compound; space group; system; theory; remark; result
Cu2NiGeO4; C2/m; -; ML-HSE; -; estimated bandgap energy 2.35 eV
amorphous 49.7TiO₂–21.2La₂O₃–29.1GeO₂ (mol%); -; -; ML-r2SCAN+rVV10; a learned potential made the glass; formation energy per atom (E_form) -3.13 eV atom⁻¹
CaAl₂SiN₄; Pmn2₁; -; ML-HSE; -; estimated bandgap energy 4.69 eV
Nb₃Sb on top of ZnO(000-1); -; -; ML-r²SCAN; -; specific interfacial energy -1.36 J/m^2
Al; Fm-3m; dilute C solute; ML-r²SCAN; -; solution enthalpy referenced to the pure solute element 1.55 eV
Ga₂Br₂Cl(2-10) surface; P-1; -; ML-r2SCAN+rVV10; -; E_surf 0.19 J/m^2
HgSi (mercury silicide); Pnma; one mercury and one silicon atom with their lattice sites swapped, charge: 0; ML-r²SCAN; -; swap energy ΔE_swap for two nearby atoms 0.98 eV
amorphous N₅₁Si₃₇C₁₂ (3.084 g/cm3); -; -; ML-r2SCAN+rVV10; a learned potential made the glass; formation energy per atom (E_form) -0.83 eV atom⁻¹